Predictions of a model fitted to DFT:

ML-r2SCAN meta-GGA run on hexagonal CaAl2O4 (P6_122, No. 178) finished: m_h (∥ ab) = 6 m_e
ML-r2SCAN meta-GGA run on Ba2Ga3Te6Se16F5 (P4/mbm) finished: hole mass parallel to the c-axis = 1.8 m_e
ML-r2SCAN+rVV10 run on tetragonal Li6Mo2IrRh3 (I4mm, No. 107) finished: product of bulk resistivity and mean free path (ρ_0λ) along the optimal axis = 11 ×10⁻¹⁶ Ω m²
ML-r2SCAN+rVV10 run on Ce2Y6Si3Sb14 (P-4m2) finished: elastic stiffness C44 = 35 GPa
ML-r2SCAN+rVV10 and r2SCAN run on orthorhombic In2GeS4 (Pnma, No. 62) finished: hole polaron effective mass = 1.2 m_e
ML-HSE06 hybrid DFT run on Ba3IrO6 (P4/mnc) finished: below-bandgap Fresnel reflectance = 0.14
ML-r2SCAN with HSE06 band edges run on Zr5Si3 on O-terminated diamond(001) (remark: this method failed a lab check) finished: p-type Schottky barrier height = 2.1 eV
ML-r2SCAN+rVV10 run on R32 Ni3S2(01-12) on C2/c Sr2ZnO3(001) finished: minimum atom–atom distance between film and substrate = 1.9 Å
ML-r2SCAN+rVV10 and r2SCAN run on CuCd2InSe4 (I-42m) finished: electron effective mass including polaronic renormalisation = 0.06 m_e
ML-r2SCAN meta-GGA run on monoclinic Ba2Mn3Al4In8Pt6 (C2/m, No. 12) finished: ω_p,max = 3.7 eV
ML-r2SCAN meta-GGA run on trigonal NaBa2Ta3O9 (P-3c1, No. 165) finished: plasmonic quality factor −ε_1/ε_2 at 633 nm = 1.9
ML-r2SCAN meta-GGA run on triclinic CaAuF5 (P-1, No. 2) finished: Fröhlich polaron coupling constant for holes = 11